Every entry in this file is a machine-learned estimate of what the listed functional would return, not a calculated or measured result. Some random noise has been added.

For Hf on Si's site next to interstitial Fe in zinc-blende SiGe (F-43m, an ordered alloy), surrogate hybrid DFT (HSE06) gives the Eb (neutral pair from neutral constituents, positive means attraction) as about 0.66 eV.
The work of adhesion (energy per area to part the interface into relaxed surfaces, leaving the impurity where the energy is lower) obtained with surrogate DFT (r2SCAN) for an overlayer of Os(0001) on ZrO2-ended BaZrO3(001) with N at a dose of 1.2e15 cm^-2 at the buried interface (remark: not checked against measurements) is 0.1 J m-2.
Note that the surrogate hybrid DFT (HSE06) pair binding energy (neutral defects, isolated defects minus complex) for Be at the Ge position complexed with Re at the Ge position in zinc-blende SiGe (ordered alloy) is about 0.23 eV.
Note that the surrogate DFT (r2SCAN) segregation energy (minimum dopant energy over interface sites minus its energy within the semiconductor) for Te occupying one Si site at the junction of AuAl2 and SiGe(001) (remark: an idealized interface) is about -1.8 eV.
Note on Ag(001) in contact with Si-ended V3Si(111) across an interface containing a sheet density of 1.1e15 H atoms per cm² (remark: not checked against measurements): interfacial work of separation (both surfaces relaxed, impurity retained by the one that binds it more strongly) with surrogate DFT (r2SCAN) is 1.3 J m-2.
The surrogate hybrid DFT (HSE06) number for the binding energy (positive if they attract) (between neutral defects) of a F–P defect pair (F_O–P_O) in InGaZnO4 (#10, an ordered alloy) is about 1.7 eV.
